## V2NiGeTe5S2 (space group No. 58)
ML-r2SCAN+rVV10 results
estimated VBM–CBM gap: 0.00 eV

## NaNbSe2 (space group No. 194), (10-12) facet
ML-DFT-r2SCAN results
γ_surf: 0.79 J/m^2

## GdSr2SbO6 (space group No. 4)
ML-DFT-r2SCAN results
hole effective mass mp*: 4.4 m_e

## Na2ZrTeSe6 (space group No. 33)
ML-DFT-r2SCAN results
estimated VBM–CBM gap: 1.09 eV

## Ge9C7P2 (space group P-6m2)
ML-DFT-PBEsol results
resistivity ρ at 300 K: 14.8 micro-ohm cm

## HfTi2CN2 (space group No. 71)
ML-DFT-r2SCAN results
ħω_p: 6.42 eV

## Ga(010)/Ti-terminated CaTiO3(010)
ML-r2SCAN+rVV10 with HSE06 band edges results
n-SBH: 0.35 eV

## P42/mnm MgF2(101) on R-3m Sb(0001)
ML-r2SCAN+rVV10 results
remark: this method failed a lab check
work of separation per unit area: 0.27 J/m^2

## hafnium disulfide (HfS2) (space group No. 194), N at the S position
ML-r2SCAN+rVV10 with HSE06 band edges results
remark: further charges may be stable
acceptor level (0/1−) above Ev: 0.08 eV

## LuTi8O6 (space group No. 10), (102) facet
ML-DFT-r2SCAN results
WF: 3.42 eV

## amorphous Ta52Si39Sr9 oxynitride with 9% N
ML-DFT-r2SCAN results
remark: a learned potential made the glass
estimated energy gap including band tails: 3.24 eV

## KTa0.25Nb0.75O3/Ba0.5Ca0.5Zr0.25Hf0.75O3 on CaSnO3(001)
an ML model of a dielectric-dependent hybrid+SOC results
remark: this method failed a lab check
CBM of Ba0.5Ca0.5Zr0.25Hf0.75O3 relative to KTa0.25Nb0.75O3: 2.47 eV